These notes report only estimates from a machine-learned model of what the named methods would give, not calculations or measurements. Some random noise has been added.

Here the pairing energy (positive means attraction) for neutral pair from neutral constituents for the B_i–Ag_La pair in rhombohedral perovskite lanthanum aluminate is given by ML-predicted DFT-HSE06 as about 6.3 eV.
We consider the nitrogen–chlorine complex (N_O–Cl_i) in rhombohedral LaAlO3, for which the ML-predicted DFT-HSE06 complex binding energy (neutral pair from neutral constituents, positive if bound) is 1.40 eV.
Turning to the B-As pair (B_{i}–As_{C}) in 3C-carborundum (F-43m, No. 216), the ML-predicted DFT-HSE06 complex binding energy (positive means attraction) for neutral pair from neutral constituents amounts to 0.4 eV.
The short answer is that the ML-predicted DFT-HSE06 binding energy for neutral pair from neutral constituents (energy released on pairing) for C on O's site next to Fe on Si's site in α-quartz SiO2 (P3221) is 3.11 eV.
Result for C on O's site next to Pd on Si's site in α-quartz SiO2 (P3221), ML-predicted DFT-HSE06 level, binding energy (positive if they attract) (between neutral defects): about 3.59 eV.
For the binding energy of the complex (neutral defects, energy cost of separating the pair) of the Fe_Al–O_As center in B3 aluminium arsenide, ML-predicted DFT-HSE06 yields 0.3 eV.
The ML-predicted DFT-HSE06 value of the binding energy (> 0 is attractive) for neutral defects for interstitial Nb next to interstitial Ti in wurtzite BeO (P63mc) is 1.3 eV.
For an adsorbed oxygen atom paired with titanium at a site normally held by Te at nearest-neighbour distance in 1L MoTe$_{2}$, the binding energy (neutral pair relative to its separate neutral parts, positive if bound) expected from ML-predicted DFT-HSE06 is about 2.8 eV.
The ML-predicted DFT-HSE06 value of the binding energy (positive if they attract) (between neutral defects) for interstitial F paired with interstitial H in CuAu-I ordered In0.5Ga0.5As (ordered alloy) is 1.4 eV.
If ML-predicted DFT-HSE06 is used for a nearest-neighbor Pt(Si)–V(Si) pair in quartz (silica) (No. 154), the resulting pair binding energy for neutral defects (energy released on pairing) is about 4.0 eV.
Using ML-predicted DFT-HSE06, we find that the E$_{b}$ (neutral pair from neutral constituents, energy cost of separating the pair) for a complex of Ti replacing Ge and Y replacing Ge in α-quartz germanium dioxide (P3$_{1}$21, No. 152) is about 0.27 eV.
Based on ML-predicted DFT-HSE06, the binding energy of the complex (energy cost of separating the pair) for neutral pair from neutral constituents for Sb on B's site next to Zr on B's site in BN (F-43m) is estimated at -0.01 eV.
ML-predicted DFT-HSE06 binding energy (neutral defects, positive means attraction) for the Ni-Ni pair (Niᵢ–Ni_Al) in corundum (aluminium oxide): 2.0 eV.
For the C<sub>Se</sub>–Pt<sub>i</sub> pair in zinc-blende ZnSe, the binding energy (energy released on pairing) for neutral defects at the ML-predicted DFT-HSE06 level of theory is 3.2 eV.
Entry for a nearest-neighbor C(i)–Cr(Al) pair in AlAs: ML-predicted DFT-HSE06 pair binding energy (positive means attraction) for neutral pair from neutral constituents = about 2.5 eV.
In the case of the oxygen–palladium complex (O_Te–Pd_Zn) in ZnTe, the binding energy (positive if they attract) (between neutral defects) from ML-predicted DFT-HSE06 is 0.67 eV.
